Approximate values from a learned model for possibly hypothetical materials.

[ML-HSE06] K6FeSi8 in P-1: estimated band gap = 1.31 eV
[ML-DD-RSH-CAM with spin-orbit coupling] B₄Cd₂Ga₂O₁₃Pb₂ in C2/c: estimated band gap = 5.52 eV
[ML-HSE06] HfLi₄S₄ in I4̄2m: estimated band gap = 4.40 eV
[ML-HSE06] In₆La₅S₂Y₅ in P3m1: estimated band gap = 0.00 eV
[ML-HSE06] C₁₄H₁₆O in P1̄: estimated band gap = 4.11 eV
[ML-HSE06] AsGaInSr₂ in P2₁/m: estimated band gap = 0.00 eV
[ML-HSE06] Cl₄N₂ in P2₁/c: estimated band gap = 4.09 eV
[ML-HSE06] Bi₃P₈Tl₃U in P6₃: estimated band gap = 0.86 eV
[ML-PBE0] Ba6SrTh(AlO3)6 in R-3: estimated band gap = 6.30 eV
[ML-HSE06] C₁₃H₁₃NO₂S in P2₁: estimated band gap = 4.33 eV
[ML-HSE06] AgO₃₃P₉Sr₃Te₃ in Pc: estimated band gap = 3.82 eV
[ML-HSE06] P₁₀Sr₁₁ in I4/mmm: estimated band gap = 1.11 eV
[ML-HSE06] BiLi₂Te₄Y in P2/m: estimated band gap = 1.74 eV
[ML-HSE06] CrHfS₄ in Cmm2: estimated band gap = 0.00 eV
[ML-HSE06] Al3SbP2 in P-4m2: estimated band gap = 1.11 eV
[ML-HSE06] AsF₆I₅ in C2/c: estimated band gap = 1.92 eV
[ML-HSE06] CeH₅Zn in Cmcm: estimated band gap = 2.01 eV
[ML-HSE06] boron oxide (B₂O₃) in I4̄3d: estimated band gap = 7.99 eV
[ML-HSE06] Al₂Cl₆H₃₆Mn₂₆N₂ in P1̄: estimated band gap = 2.35 eV
[ML-HSE06] C₄H₇Mg₃O₅S in Cc: estimated band gap = 5.87 eV
[ML-HSE06] CuGaSr₂Ti₂ in P3m1: estimated band gap = 0.00 eV
[ML-HSE06] Gd3PdO5N in C2/c: estimated band gap = 2.41 eV
[ML-HSE06] Br₅CsRb₂Sr in Immm: estimated band gap = 5.14 eV
[ML-HSE06] CeO₄Ti in R3̄m: estimated band gap = 3.27 eV
[ML-HSE06] tin(IV) pyrophosphate (SnP₂O₇) in P6₃/m: estimated band gap = 6.29 eV
[ML-HSE06] AgBr₈Pu₃ in R3̄m: estimated band gap = 0.22 eV
[ML-QSGW] Be₃CaCd₂Se₆ in P1̄: estimated band gap = 4.03 eV
[ML-HSE06] Mo₂NdO₈Rb in Pccm (remark: 4f levels left out): estimated band gap = 5.07 eV
[ML-HSE06] As₃BaNaO₉ in P1̄: estimated band gap = 5.27 eV
[ML-HSE06] AgZn2ScO4 in I-4: estimated band gap = 2.29 eV
[ML-HSE06] C₅H₁₂N₂O in C2/c: estimated band gap = 6.24 eV
[ML-DD-RSH-CAM with spin-orbit coupling] CdCu₂GeS₃Se in Pc: estimated band gap = 2.03 eV